Approximate values from a learned model for real and hypothetical materials.

| formula | space group | theory | cohesive energy with spin-orbit coupling [eV/atom] |
|---|---|---|---|
| GdS3Yb | Cmcm | ML-r²SCAN | 5.16 |
| BHf4O20Sr3Zr12 | P1 | ML-r²SCAN | 6.85 |
| Au2FrSe2Tl | Amm2 | ML-r²SCAN+rVV10 | 3.09 |
| Ir7La3Ni8Pt5Ru | P63/mmc | ML-r²SCAN | 5.64 |
| La2HgTiO6 | P21/c | ML-r²SCAN | 5.92 |
| AlTi2 | Cmcm | ML-r²SCAN | 4.61 |
| Co2Si2Sm | I4/mmm | ML-r²SCAN | 5.27 |
| FeO11P3Pb2 | P21/c | ML-r²SCAN | 5.07 |
| Ga2MgTe4 | I-4 | ML-r²SCAN+rVV10 | 2.96 |
| Hg3Se2ICl | C2/m | ML-r²SCAN+rVV10 | 1.85 |
| Ga3MgZn2 | Cmmm | ML-r²SCAN | 2.17 |
| Al4Ra | I4/mmm | ML-r²SCAN | 3.34 |
| Au11Ga2HoSn | P-1 | ML-r²SCAN | 3.72 |
| Al3Au4Ca2Sn | P-4m2 | ML-r²SCAN | 3.85 |
| Ba8I4P3Rh | R-3m | ML-r²SCAN+rVV10 | 3.97 |
| Cu2Ni3Pt30Zn10 | I4/mcm | ML-r²SCAN | 4.55 |
| CuRu3Sc4 | P4/mmm | ML-r²SCAN | 5.31 |
| GaLaPdSn | P63mc | ML-r²SCAN | 4.26 |
| Ca2CuSSe3Sn | Cm | ML-r²SCAN+rVV10 | 4.10 |
| Mn2CuZn6 | Pm | ML-r²SCAN | 2.24 |
| H17C17N6O4 | Pm | ML-r²SCAN | 4.86 |
| P22Pd4Si3Sr3 | Pmn21 | ML-r²SCAN | 3.99 |
| CaO8V2Zr | I-4m2 | ML-r²SCAN | 6.40 |
| Pd4YZn | F-43m | ML-r²SCAN | 4.31 |